| Compound | Space group | Method | Remark | Highest zone-center phonon frequency [cm⁻¹] |
|---|---|---|---|---|
| Pd3P2Se6S2 | P-3m1 | ML-r2SCAN+rVV10 | without LO-TO splitting | 705 |
| Cu2SiO4 | P3c1 | ML-r2SCAN+U | without LO-TO splitting | 1021 |
| Tl5Te2I | I4/mcm | ML-r2SCAN+rVV10 | without LO-TO splitting | 113 |
| YAg3S2F2 | P2_1/m | ML-r2SCAN | without LO-TO splitting | 390 |
| Hf4ScIr2Pd6 | Imm2 | ML-r2SCAN | without LO-TO splitting | 225 |
| Rb3Ba2W2O8(VO4) | P2_1/m | ML-r2SCAN0 | without LO-TO splitting | 1027 |
| Li2CaTi2V2P3O16 | P-1 | ML-r2SCAN+U | without LO-TO splitting | 1094 |
| Zn8In3Ga5O20 | P1 | ML-r2SCANh | without LO-TO splitting | 695 |
| SmB2Ti2 | P4/mbm | ML-r2SCAN | without LO-TO splitting | 611 |
| copper(III) fluoride | R-3c | ML-r2SCAN | without LO-TO splitting | 563 |
| HfZrTa4O14 | P2_1/m | ML-r2SCAN | without LO-TO splitting | 923 |
| Rb2GeO2S | C2/c | ML-r2SCAN | without LO-TO splitting | 807 |
| Li2Cd2Co3F15 | P1 | ML-r2SCAN+U | without LO-TO splitting | 618 |
| CsHo2Ag3Te5 | Cmcm | ML-r2SCAN+rVV10 | without LO-TO splitting | 155 |
| SnTa2O6 | C2/c | ML-r2SCAN | without LO-TO splitting | 920 |
| calcium zirconate | Imma | ML-r2SCAN | without LO-TO splitting | 784 |